| compound | method | remark | unrelaxed interfacial separation energy per unit area [J/m²] |
|---|---|---|---|
| largely disordered Ni3Hf on amorphous HfO2 with 2 O/nm² between them | ML-r²SCAN | a learned potential made the glass | 3.8 |
| largely disordered Cd on amorphous HfO2 | ML-r²SCAN | a learned potential made the glass | 0.5 |
| crystalline NbTa in contact with a-HfSiO4, interfacial oxygen 2 nm⁻² | ML-r²SCAN | a learned potential made the glass | 2.0 |
| crystalline PtNb in contact with a-ZrO2, interfacial oxygen 2 nm⁻² | ML-r²SCAN | a learned potential made the glass | 3.9 |